Estimated by a model fitted to DFT

wurtzite AlN in P63mc, Mg on Al's site next to P on Al's site; surrogate HSE06; binding energy of the complex (isolated defects minus complex) for Fermi energy at the valence band edge 0.54 eV
monoclinic hafnium oxide, defect pair of substitutional La on the Hf site and substitutional Mo on the Hf site; surrogate HSE06; binding energy of the complex (isolated defects minus complex) for neutral defects 2.89 eV
4H-silicon carbide in P63mc, defect pair of substitutional Cl on the C site and substitutional S on the C site; estimated HSE06; binding energy of the complex (isolated defects minus complex) for Fermi energy at the conduction band edge 0.51 eV
wurtzite GaN in P63mc, interstitial Ga next to interstitial N; ML-predicted HSE06; binding energy of the complex (isolated defects minus complex) for Fermi energy at the conduction band edge 2.43 eV